intermetallic CoCr (1 1 2) (P4/mmm) by ML-PBEsol => WF 4.39 eV
Ba2AlO3Cl (P4/nmm), at 300 K by ML-r2SCAN => monoisotopic lattice thermal conductivity 4.8 W/(m K)
NaLiTh3ZnTe2S6 (C2/m) by ML-r²SCAN+rVV10 => estimated band gap 1.79 eV
single-layer GaSe on a Ti3C2Cl2 electrode by ML-r²SCAN+rVV10 with HSE06 band edges (remark: this method failed a lab check) => φBn 1.24 eV
melt-quenched amorphous In–Te–Se (13 at.% In, 23 at.% Te and 64 at.% Se) by ML-r²SCAN+rVV10 (remark: a learned potential made the glass) => formation energy E_f -0.12 eV atom⁻¹
strontium barium manganese oxide SrBa3Mn4O12 (Pm) by ML-r²SCAN+U => estimated band gap 2.27 eV
zinc titanium tantalum oxide Zn5Ti4Ta2O18 (R-3) by ML-r2SCAN => formation energy from the elements -2.67 eV atom⁻¹
samarium iridium germanide SmIrGe2 (Immm), (1 1 6) face by ML-LDA => surface energy 1.45 J/m2